Surrogate-model predictions

{"compound": "gallium mononitride (GaN)", "system": "carbon-on-gallium substitution neighboring a hafnium-on-gallium substitution (C_Ga–Hf_Ga)", "method": "ML-estimated HSE06", "remark": "shallow levels aren't counted", "transition level above valence band (+2/+1) [eV]": 2.68}
{"compound": "α-quartz silicon(IV) oxide", "system": "arsenic-on-silicon substitution neighboring a gallium-on-oxygen substitution (As_Si–Ga_O)", "method": "ML-HSE06", "remark": "shallow levels aren't counted", "transition level above valence band (+4/+3) [eV]": 0.45}
{"compound": "InGaZnO4", "space_group": "P2/m", "system": "Mg on In's site next to W on Ga's site, an ordered alloy", "method": "ML-HSE06", "remark": "shallow levels aren't counted", "transition level above valence band (+2/+1) [eV]": 2.31}
{"compound": "2H-WSe2", "space_group": "P63/mmc", "system": "Be on W's site next to Ta on W's site", "method": "ML-HSE06", "remark": "shallow levels aren't counted", "transition level above valence band (-2/-3) [eV]": 1.2}
{"compound": "aluminium nitride (AlN)", "system": "silver-on-aluminum substitution neighboring an iron interstitial defect (Ag_Al–Feᵢ)", "method": "estimated HSE06", "remark": "shallow levels aren't counted", "transition level above valence band (+1/0) [eV]": 1.31}
{"compound": "monoclinic hafnium(IV) oxide", "space_group": "P2₁/c", "system": "indium-on-hafnium substitution neighboring an iron interstitial defect (In_Hf–Feᵢ)", "method": "ML-estimated HSE06", "remark": "shallow levels aren't counted", "transition level above valence band (+1/0) [eV]": 2.63}
{"compound": "bixbyite diindium trioxide", "system": "sodium-on-indium substitution neighboring a tantalum-on-indium substitution (Na_In–Ta_In)", "method": "ML-estimated HSE06", "remark": "shallow levels aren't counted", "transition level above valence band (+1/0) [eV]": 0.45}
{"compound": "MgO", "space_group": "Fm-3m", "system": "Al on Mg's site next to Ti on Mg's site", "method": "ML-predicted HSE06", "remark": "shallow levels aren't counted", "transition level above valence band (+1/0) [eV]": 6.47}
{"compound": "beta-gallium sesquioxide", "space_group": "C2/m", "system": "carbon-on-oxygen substitution neighboring a potassium interstitial defect (C_O–Kᵢ)", "method": "surrogate HSE06", "remark": "shallow levels aren't counted", "transition level above valence band (+5/+3) [eV]": 1.87}
{"compound": "alpha-aluminum(III) oxide", "system": "nitrogen-on-oxygen substitution neighboring a beryllium interstitial defect (N_O–Beᵢ)", "method": "ML-predicted HSE06", "remark": "shallow levels aren't counted", "transition level above valence band (+1/-1) [eV]": 6.86}
{"compound": "m-zirconium(IV) oxide", "system": "fluorine-on-oxygen substitution neighboring a nickel-on-zirconium substitution (F_O–Ni_Zr)", "method": "estimated HSE06", "remark": "shallow levels aren't counted", "transition level above valence band (-1/-2) [eV]": 4.76}
{"compound": "zinc monoxide (ZnO)", "system": "nitrogen-on-oxygen substitution neighboring a fluorine interstitial defect (N_O–Fᵢ)", "method": "ML-predicted HSE06", "remark": "shallow levels aren't counted", "transition level above valence band (0/-1) [eV]": 1.38}
{"compound": "carbon (C)", "space_group": "Fd-3m", "system": "hydrogen interstitial defect neighboring a sodium interstitial defect (Hᵢ–Naᵢ)", "method": "estimated HSE06", "remark": "shallow levels aren't counted", "transition level above valence band (+1/0) [eV]": 2.27}
{"compound": "disilicon dinitride oxide (Si₂N₂O)", "space_group": "Cmc2₁", "system": "gallium-on-silicon substitution neighboring a nitrogen interstitial (Ga_Si–Nᵢ)", "method": "ML-predicted HSE06", "remark": "shallow levels aren't counted", "transition level above valence band (+1/0) [eV]": 1.07}
{"compound": "rutile (titanium(IV) oxide)", "system": "antimony-on-titanium substitution neighboring a potassium interstitial defect (Sb_Ti–Kᵢ)", "method": "ML-predicted HSE06", "remark": "shallow levels aren't counted", "transition level above valence band (+2/+1) [eV]": 3.06}
{"compound": "rutile germanium(IV) oxide", "space_group": "P4₂/mnm", "system": "scandium-on-germanium substitution neighboring a vacancy on the germanium sublattice (Sc_Ge–V_Ge)", "method": "ML-estimated HSE06", "remark": "shallow levels aren't counted", "transition level above valence band (-1/-3) [eV]": 1.97}
{"compound": "zinc telluride (ZnTe)", "system": "gallium-on-tellurium substitution neighboring a sodium-on-zinc substitution (Ga_Te–Na_Zn)", "method": "ML-predicted HSE06", "remark": "shallow levels aren't counted", "transition level above valence band (+2/0) [eV]": 0.33}
{"compound": "4H-SiC", "space_group": "P63mc", "system": "As on Si's site next to Mg on Si's site", "method": "ML-HSE06", "remark": "shallow levels aren't counted", "transition level above valence band (+1/0) [eV]": 0.31}
{"compound": "C-type yttrium sesquioxide", "system": "germanium-on-yttrium substitution neighboring a molybdenum-on-yttrium substitution (Ge_Y–Mo_Y)", "method": "estimated HSE06", "remark": "shallow levels aren't counted", "transition level above valence band (-2/-3) [eV]": 5.2}
{"compound": "rhombohedral perovskite lanthanum aluminium oxide", "system": "gallium-on-lanthanum substitution neighboring a silicon-on-aluminum substitution (Ga_La–Si_Al)", "method": "ML-predicted HSE06", "remark": "shallow levels aren't counted", "transition level above valence band (+1/-1) [eV]": 4.43}
{"compound": "beta-trisilicon tetranitride", "system": "rhenium-on-silicon substitution neighboring a rhenium-on-silicon substitution (Re_Si–Re_Si)", "method": "estimated HSE06", "remark": "shallow levels aren't counted", "transition level above valence band (+1/0) [eV]": 2.59}
{"compound": "wurtzite beryllium monoxide", "system": "chromium interstitial defect neighboring an oxygen interstitial (Crᵢ–Oᵢ)", "method": "ML-predicted HSE06", "remark": "shallow levels aren't counted", "transition level above valence band (+2/+1) [eV]": 2.87}
{"compound": "gallium monoarsenide (GaAs)", "system": "arsenic antisite on the gallium site neighboring a lithium interstitial defect (As_Ga–Liᵢ)", "method": "ML-estimated HSE06", "remark": "shallow levels aren't counted", "transition level above valence band (+2/+1) [eV]": 0.24}
{"compound": "h-boron nitride", "space_group": "P6₃/mmc", "system": "calcium-on-boron substitution neighboring a vacancy on the boron sublattice (Ca_B–V_B)", "method": "ML-HSE06", "remark": "shallow levels aren't counted", "transition level above valence band (-1/-2) [eV]": 3.94}
{"compound": "hafnium(IV) silicate (HfSiO₄)", "space_group": "I4₁/amd", "system": "yttrium-on-hafnium substitution neighboring a zinc-on-silicon substitution (Y_Hf–Zn_Si)", "method": "surrogate HSE06", "remark": "shallow levels aren't counted", "transition level above valence band (+1/0) [eV]": 0.31}
{"compound": "elemental silicon (Si)", "system": "copper interstitial defect neighboring a copper interstitial defect (Cuᵢ–Cuᵢ)", "method": "ML-predicted HSE06", "remark": "shallow levels aren't counted", "transition level above valence band (+1/0) [eV]": 0.67}